ML-evGW0 gives orthorhombic O$_4$PtSn (P2$_1$2$_1$2, no. 18) an estimated band gap of 2.61 eV. ML-DD-r2SCANH with spin-orbit coupling predicts that orthorhombic N$_2$OTi$_2$ (Ibca, no. 73) has an estimated band gap of 1.67 eV. ML-DFT-HSE06 gives Mg13Mn3O16 (Pm-3m) an estimated band gap of 3.93 eV. ML-DFT-HSE06 predicts that orthorhombic BrIn$_2$MoNbO$_{10}$Se (Pbca, no. 61) has an estimated band gap of 4.02 eV.